Approximate values from a learned model for real and hypothetical materials (not first-principles results)

Task: estimate the ML-r²SCAN result for orthorhombic YMo2P [Cmcm].
Answer: ΔE_f -0.70 eV per atom

Q: What does ML-r²SCAN give for monoclinic LaSc3S6 [P2_1/m]?
A: The ΔE_f is -2.27 eV per atom.

Task: estimate the ML-r2SCAN+rVV10 result for BaPtGa3 [Imma].
Answer: ΔE_f -0.69 eV per atom

Task: estimate the ML-r2SCAN+rVV10 result for rhombohedral Bi15Sc2 [R-3].
Answer: ΔE_f -0.10 eV per atom

Task: estimate the ML-r2SCAN+rVV10 result for Co2VS3 [Ccc2].
Answer: ΔE_f -0.67 eV per atom

Task: estimate the ML-r²SCAN result for cubic Cu7Ag2Au [Pa-3].
Answer: ΔE_f 0.07 eV per atom

Task: estimate the ML-r²SCAN result for TiW5Cr6 [P63/mcm].
Answer: ΔE_f 0.16 eV per atom

Q: What does ML-r2SCAN+rVV10 give for triclinic KCuTe3 [P1]?
A: The ΔE_f is -0.42 eV per atom.